Estimates, from a fitted model

Columns: ML-estimated melting point T_m [kelvins]; ML-estimated Debye temperature [K]; ML-estimated room-temperature thermal conductivity [W/(cm K)]
CoPtSi = 1426, 341, 0.051
Mn3.86Sn0.14 = 1476, 409, 0.0489
MnInScTe4 = 1157, 170, 0.0114
Ir3Cu = 1929, 371, 0.76
BaMgSiSe4 = 1346, 211, 0.0093
K2Si6O13 = 1471, 600, 0.0281
Rb4Cl23 = 283, 140, 0.0070
CuCr1.26Ti0.74Se4 = 1248, 255, 0.0110
RbGa4 = 768, 259, 0.287
Ag2CdS4Sn = 1163, 204, 0.0097
Cu2P8Ta11 = 2235, 366, 0.139
VCu2BiO6 = 1232, 316, 0.0170
ZnP = 1174, 380, 0.0311
MnSiPd (Pnma) = 1335, 348, 0.106
F2 = 78.0, 157, 0.0233
KInI4 = 599, 103, 0.00441